Values estimated by a neural network for materials that may not exist (not calculations):

Y3RhAg2In3 (space group P1); ML-r2SCAN; min. plasma freq.: 2.62 eV
Y2Si (space group P4/nmm); ML-r2SCAN; min. plasma freq.: 1.51 eV
Sr2Ag2Ge3 (space group C2/m); ML-r2SCAN; min. plasma freq.: 2.68 eV
Hf7Al4Ge17 (space group P6_422); ML-r2SCAN; min. plasma freq.: 2.42 eV
Hf2VGa (space group P4/mmm); ML-r2SCAN; min. plasma freq.: 2.17 eV
La3ZnNi27Sn7Rh2 (space group I4/mmm); ML-r2SCAN; min. plasma freq.: 1.65 eV
Sc8Ge4C2N3O2 (space group C2/m); ML-r2SCAN; min. plasma freq.: 0.92 eV
Y4SiN4 (space group Cmcm); ML-r2SCAN; min. plasma freq.: 1.45 eV
La2Rh3Al5 (space group Ibam); ML-r2SCAN; min. plasma freq.: 1.95 eV
Sc5HgRu6 (space group Immm); ML-r2SCAN; min. plasma freq.: 3.96 eV
HfZr12Zn3 (space group P-42m); ML-r2SCAN; min. plasma freq.: 2.21 eV
Sc22Mn2InS14 (space group I4mm); ML-r2SCAN; min. plasma freq.: 1.14 eV
Nb3Sc4S8 (space group C2/m); ML-r2SCAN; min. plasma freq.: 1.45 eV
Y2ScHf2Ge4 (space group P21/c); ML-r2SCAN; min. plasma freq.: 1.78 eV
Zr6Fe12Si9Mo6C14 (space group P3m1); ML-r2SCAN; min. plasma freq.: 0.95 eV
Ca3YCo2 (space group P-1); ML-r2SCAN+rVV10; min. plasma freq.: 1.21 eV
V3InB3 (space group Cmcm); ML-r2SCAN; min. plasma freq.: 2.07 eV
FeNiPd6 (space group P4/n); ML-r2SCAN; min. plasma freq.: 4.92 eV
Ca8Mg2Au (space group C2/m); ML-r2SCAN; min. plasma freq.: 2.82 eV
Ag6Hg3In2 (space group P-4); ML-r2SCAN; min. plasma freq.: 5.72 eV
Zr5AlGa7PdPt2 (space group R-3m); ML-r2SCAN; min. plasma freq.: 2.28 eV
Sc2MnNi2AuAl2 (space group P-4m2); ML-r2SCAN; min. plasma freq.: 3.55 eV
MgMn3P2 (space group C2/m); ML-r2SCAN; min. plasma freq.: 1.12 eV
Hf6Ga2Al (space group Immm); ML-r2SCAN; min. plasma freq.: 1.69 eV